A fitted model's guesses for known or invented materials (not calculations):

ML-r2SCAN+rVV10 gives HfSe2 monolayer/Tl(10-10) a unrelaxed work of separation of 0.48 J/m².
ML-r2SCAN+rVV10 gives TiS3 monolayer/Ti2CCl2 a unrelaxed work of separation of 0.28 J/m².
ML-r2SCAN+rVV10 gives monolayer BiOBr on Al(111) a unrelaxed work of separation of 0.29 J/m².
ML-r2SCAN+rVV10 predicts that MoSSe monolayer (S side down)/HfN(100) has a unrelaxed work of separation of 1.66 J/m².
ML-r2SCAN+rVV10 gives arsenene monolayer/Ti(11-20) a unrelaxed work of separation of 6.25 J/m².
ML-r2SCAN+rVV10 predicts that ZrNCl monolayer/Ru(0001) has a unrelaxed work of separation of 0.48 J/m².
ML-r2SCAN+rVV10 gives monolayer MoS2 on W(110) a unrelaxed work of separation of 1.91 J/m².
ML-r2SCAN+rVV10 predicts that monolayer arsenene on Os(0001) has a unrelaxed work of separation of 1.97 J/m².